Machine-learning estimates, not calculations

P-6m2 LiPd(10-10) on P4/nmm LaOCl(001) was studied in estimated r2SCAN+rVV10 (remark: this method failed a lab check: work of separation), where its work of separation equals 0.72 J/m².